## intermetallic Sc5CoRh4 (space group P4/mmm)
ML-r²SCAN results
interconnect figure of merit ρλ: 22.9 ×10⁻¹⁶ Ω m²

## F5Ge2As2 (space group Cmce)
ML-r²SCAN results
interconnect figure of merit ρλ: 57.7 ×10⁻¹⁶ Ω m²

## intermetallic Mn3Pt12In (space group P4/mmm)
ML-r²SCAN results
interconnect figure of merit ρλ: 10.5 ×10⁻¹⁶ Ω m²

## intermetallic LaRh3Sn2 (space group P6/mmm)
ML-r²SCAN results
interconnect figure of merit ρλ: 19.3 ×10⁻¹⁶ Ω m²

## Ti5Sb3N (space group P63/mcm)
ML-r²SCAN results
interconnect figure of merit ρλ: 21.7 ×10⁻¹⁶ Ω m²

## strontium bismuth gallium oxide (SrBi2GaO) (space group P4/mmm)
ML-r2SCAN+rVV10 results
interconnect figure of merit ρλ: 19.8 ×10⁻¹⁶ Ω m²

## intermetallic La2AgZn3Ga4 (space group P-4m2)
ML-r²SCAN results
interconnect figure of merit ρλ: 15.9 ×10⁻¹⁶ Ω m²

## Ag8Ga2Hf2La9Ca (space group R-3m)
ML-r²SCAN results
interconnect figure of merit ρλ: 31.0 ×10⁻¹⁶ Ω m²

## ordered Hf0.5Ti0.5Fe (space group P4/mmm)
ML-r²SCAN results
interconnect figure of merit ρλ: 24.6 ×10⁻¹⁶ Ω m²

## copper nickel sulfide (Cu2Ni3S4) (space group R-3m)
ML-r2SCAN+rVV10 results
interconnect figure of merit ρλ: 25.4 ×10⁻¹⁶ Ω m²

## intermetallic ScNi5Zn7 (space group Imm2)
ML-r²SCAN results
interconnect figure of merit ρλ: 13.8 ×10⁻¹⁶ Ω m²

## lead lanthanum iridium oxide (PbLaIrO6) (space group P63/mmc)
ML-r²SCAN results
interconnect figure of merit ρλ: 118 ×10⁻¹⁶ Ω m²

## intermetallic Ru5Ni2Ga (space group Amm2)
ML-r²SCAN results
interconnect figure of merit ρλ: 12.1 ×10⁻¹⁶ Ω m²

## Ni6Au2C (space group P4/mmm)
ML-r²SCAN results
interconnect figure of merit ρλ: 12.5 ×10⁻¹⁶ Ω m²

## aluminum indium bismuth telluride (Al5In10Bi6Te4) (space group Ibam)
ML-r2SCAN+rVV10 results
interconnect figure of merit ρλ: 42.8 ×10⁻¹⁶ Ω m²

## lanthanum yttrium oxide (LaY14O) (space group Amm2)
ML-r²SCAN results
interconnect figure of merit ρλ: 47.1 ×10⁻¹⁶ Ω m²